Rough figures, taken from calculations and perturbed at random

α-gallium nitride, Ca atom occupying a Ga lattice site neighboring a Li atom occupying a Ga lattice site ($\mathrm{Ca_{Ga}}$–$\mathrm{Li_{Ga}}$)
functional: approximate DFT-HSE06
transition level above valence band (-2/-3): 2.32 eV

Sc2O3 (Ia-3), Cr migration by the interstitial mechanism, bixbyite, charge +3, unpaired electrons: 3
functional: approximate DFT-r2SCAN
remark: r2SCAN's barrier changed by -0.40 eV from the smaller supercell to the larger, so it may not be converged in the cell's size
migration barrier (in all three dimensions): 2.14 eV